# Estimates from a network trained on simulations (not simulated directly)

ML-DFT-HSE06 run on AuGa3GeS7 (space group P6_3) finished: R (below E_g) = 0.175
ML-r²SCAN+U and HSE06 run on SrB2O4 (space group C2/c) finished: R (below E_g) = 0.0570
ML-DFT-HSE06 run on CaO4Se (space group P2_1/c) finished: R (below E_g) = 0.0657
ML-DFT-HSE06 run on calcium palladium vanadium oxide Ca2PdV2O8 (space group P-1) finished: R (below E_g) = 0.107
ML-r²SCAN and r²SCAN+rVV10 run on Nd3AsS6 (space group Cmc21) finished: R (below E_g) = 0.190
ML-DFT-HSE06 run on Ba3YRhO6 (space group R-3c) finished: R (below E_g) = 0.123
ML-DFT-HSE06 run on potassium silver aluminum phosphide K2AgAlP2 (space group Cmce) finished: R (below E_g) = 0.185
ML-DFT-HSE06 run on LiO9P3Sn (space group P-1) finished: R (below E_g) = 0.0609
ML-DFT-HSE06 run on AsF9MoO (space group P2_1/c) finished: R (below E_g) = 0.0363
ML-DFT-HSE06 run on gadolinium zirconium oxide Gd4Zr3O12 (space group P1) finished: R (below E_g) = 0.117
ML-DFT-HSE06 run on B2H8Sr (space group Fddd) finished: R (below E_g) = 0.0525
ML-DFT-r2SCAN run on MgV4O10·4H2O (space group P-1) finished: R (below E_g) = 0.097
ML-r²SCAN and HSE06 run on LuTaO4 (space group C2/c) finished: R (below E_g) = 0.117
ML-DFT-HSE06 run on strontium nickel vanadium oxide SrNiV2O7 (space group P2_1/c) finished: R (below E_g) = 0.104
ML-DFT-HSE06 run on ClCuInO7Ta2 (space group P4/mmm) finished: R (below E_g) = 0.120
ML-r²SCAN+U and HSE06 run on lead magnesium fluoride PbMgF6 (space group R-3) finished: R (below E_g) = 0.0384